# ML estimates for known or invented materials

When CoNbB3 [Cmcm] is calculated with ML-r²SCAN, the interband ε2 (5 eV) is 10.8.
When Mo14WZr [Cmmm] is calculated with ML-r²SCAN, the interband ε2 (5 eV) is 19.7.
When RhNi2Zn5 [I4/mmm] is calculated with ML-r²SCAN, the interband ε2 (5 eV) is 8.8.
When CrSc2Si2 [C2/m] is calculated with ML-r²SCAN, the interband ε2 (5 eV) is 9.2.
We ran ML-r²SCAN on cubic Yb4As3 and found that its interband ε2 (5 eV) is 8.8.
We ran ML-r²SCAN on Ti2Fe3In [R-3m] and found that its interband ε2 (5 eV) is 7.39.
When CoLiSb [P4/nmm] is calculated with ML-r²SCAN, the interband ε2 (5 eV) is 8.15.
When Cu2TaGeS2 [P2_1/m] is calculated with ML-r²SCAN+rVV10, the interband ε2 (5 eV) is 8.43.
We ran ML-r²SCAN on Ga2Mg3Ca2 [C2/m] and found that its interband ε2 (5 eV) is 3.52.
We ran ML-r²SCAN on IrNiWZr [Pmmm] and found that its interband ε2 (5 eV) is 12.9.
We ran ML-r²SCAN on NbPd6Mg [P4/mmm] and found that its interband ε2 (5 eV) is 5.94.
When Hf4ZnSe8 [F-43m] is calculated with ML-r²SCAN+rVV10, the interband ε2 (5 eV) is 8.10.
We ran ML-r²SCAN on ordered FeSi0.25Sn0.75Pd [P-31m] and found that its interband ε2 (5 eV) is 8.29.
We ran ML-r²SCAN on ordered Zr3Si2Se0.25S0.75 [P-1] and found that its interband ε2 (5 eV) is 10.1.
When Y4Ca2As3 [P-6] is calculated with ML-r²SCAN+rVV10, the interband ε2 (5 eV) is 8.43.
We ran ML-r²SCAN on AuNi2As [Cmcm] and found that its interband ε2 (5 eV) is 7.81.
We ran ML-r²SCAN on Zr3P [I-4] and found that its interband ε2 (5 eV) is 9.3.
We ran ML-r²SCAN on Rh3AgRu2 [P4/mmm] and found that its interband ε2 (5 eV) is 4.86.
We ran ML-r²SCAN on SrNiAl3 [I4mm] and found that its interband ε2 (5 eV) is 5.54.
We ran ML-r²SCAN on ordered In0.5Al2.5Si [Immm] and found that its interband ε2 (5 eV) is 2.75.
When Ta2NbMo [P4/mmm] is calculated with ML-r²SCAN, the interband ε2 (5 eV) is 20.3.
When AgPtLa2 [P2_1/m] is calculated with ML-r²SCAN, the interband ε2 (5 eV) is 6.86.
When PtIr2Ga7Ba3 [P2_13] is calculated with ML-r²SCAN, the interband ε2 (5 eV) is 6.84.
When TaPd9Ga2 [P-43m] is calculated with ML-r²SCAN, the interband ε2 (5 eV) is 6.62.